These calculated values have been blurred a little, so none is exact

approximate HSE predicts that Lu$_\text{Hf}$-Ca$_\text{Hf}$ in monoclinic HfO$_2$ (P2$_1$/c) has an E$_{bind}$ ((Ca$_\text{Hf}$–Lu$_\text{Hf}$)$^{3-}$ formed from Ca$_\text{Hf}^{2-}$ + Lu$_\text{Hf}^{1-}$, > 0 is attractive) of -0.46 eV.
approximate HSE predicts that Zr on Si's site next to interstitial Li in α-quartz SiO2 (P3221) has an E$_{bind}$ ((Zr$_\text{Si}$–Li$_\text{i}$)$^{1+}$ formed from Zr$_\text{Si}^{0}$ + Li$_\text{i}^{1+}$, > 0 is attractive) of 0.2 eV.
approximate HSE predicts that Y$_\text{Zr}$-N$_\text{O}$ in HfZrO$_4$ (Pc) (chemically ordered alloy) has an E$_{bind}$ ((N$_\text{O}$–Y$_\text{Zr}$)$^{1+}$ formed from N$_\text{O}^{2+}$ + Y$_\text{Zr}^{1-}$, > 0 is attractive) of 0.58 eV.
approximate HSE gives Si$_\text{N}$-C$_\text{N}$ in β-Si$_3$N$_4$ an E$_{bind}$ (Fermi energy at the conduction band edge, > 0 is attractive) of -0.53 eV.